Learned estimates of DFT results for known or invented materials (not simulated directly):

crystal, functional, remark, Young modulus [GPa]
a-B₄₆Si₅₄ (density 2.450 g/cm³), ML-r2SCAN+rVV10, a learned potential made the glass, 165
"a-SiO₂–CaO–Al₂O₃ (68.1 mol% SiO₂, 23.8 mol% CaO, 8.1 mol% Al₂O₃)", ML-r2SCAN+rVV10, a learned potential made the glass, 71
"a-WO₃–HfO₂–La₂O₃–Nb₂O₅ (48.2 mol% WO₃, 47.1 mol% HfO₂, 3.1 mol% La₂O₃, 1.6 mol% Nb₂O₅)", ML-r2SCAN+rVV10, a learned potential made the glass, 63
a-Hf₀.₆₆Al₀.₁₈Si₀.₁₆O₁.₃₉N₀.₃₅, ML-r2SCAN+rVV10, a learned potential made the glass, 149
a-Al₂O₃-La₂O₃-Y₂O₃ (molar ratio 57:29:14), ML-r2SCAN+rVV10, a learned potential made the glass, 104
"a-Ta₂O₅–HfO₂–La₂O₃ (38.6 mol% Ta₂O₅, 48.5 mol% HfO₂, 12.9 mol% La₂O₃)", ML-r2SCAN+rVV10, a learned potential made the glass, 104
a-Ga₂O₃-Na₂O (molar ratio 79:21), ML-r2SCAN+rVV10, a learned potential made the glass, 89
a-Se₅₃As₂₅Ge₂₂, ML-r2SCAN+rVV10, a learned potential made the glass, 19
"a-ZnO–GeO₂–Ta₂O₅ (49.7 mol% ZnO, 42.2 mol% GeO₂, 8.1 mol% Ta₂O₅)", ML-r2SCAN+rVV10, a learned potential made the glass, 81
a-S₄₉Te₄₆As₅, ML-r2SCAN+rVV10, a learned potential made the glass, 16
Co₄₀Y₃₁B₂₉ metallic glass, ML-DFT (r2SCAN), a learned potential made the glass; the modulus is about 15% above a fully relaxed glass's, 93
"a-SiO₂–B₂O₃–HfO₂ (74.7 mol% SiO₂, 9.9 mol% B₂O₃, 15.4 mol% HfO₂)", ML-r2SCAN+rVV10, a learned potential made the glass, 60
amorphous Se91Sc9 oxide, ML-r2SCAN+rVV10, a learned potential made the glass, 38
a-Si₀.₆₂B₀.₂Al₀.₁₈O₀.₈₉N₀.₆₂, ML-r2SCAN+rVV10, a learned potential made the glass, 131
Ti₃₇Zr₃₂B₁₆Si₁₅ metallic glass, ML-DFT (r2SCAN), a learned potential made the glass; the modulus is about 15% above a fully relaxed glass's, 126
a-Si₀.₇₃La₀.₂B₀.₀₇O₁.₅₇N₀.₁₉, ML-r2SCAN+rVV10, a learned potential made the glass, 75
a-Si₀.₇₁P₀.₂₁Zr₀.₀₈O₀.₈₈N₀.₈₁, ML-r2SCAN+rVV10, a learned potential made the glass, 144
"a-SiO₂–SrO–Y₂O₃ (48.9 mol% SiO₂, 44.7 mol% SrO, 6.4 mol% Y₂O₃)", ML-r2SCAN+rVV10, a learned potential made the glass, 68
a-Mg₀.₅Si₀.₅O₀.₇N₀.₅₃, ML-r2SCAN+rVV10, a learned potential made the glass, 146
Ti₅₄B₃₁Co₁₅ metallic glass, ML-DFT (r2SCAN), a learned potential made the glass; the modulus is about 15% above a fully relaxed glass's, 171
"a-SiO₂–La₂O₃–Na₂O (77.3 mol% SiO₂, 14.7 mol% La₂O₃, 8 mol% Na₂O)", ML-r2SCAN+rVV10, a learned potential made the glass, 65
"a-Al₂O₃–TeO₂–SiO₂ (35.1 mol% Al₂O₃, 51.4 mol% TeO₂, 13.5 mol% SiO₂)", ML-r2SCAN+rVV10, a learned potential made the glass, 76
amorphous Ir53La47 oxide, ML-r2SCAN+rVV10, a learned potential made the glass, 75
"a-SiO₂–Y₂O₃–Al₂O₃ (57.1 mol% SiO₂, 27.9 mol% Y₂O₃, 15 mol% Al₂O₃)", ML-r2SCAN+rVV10, a learned potential made the glass, 99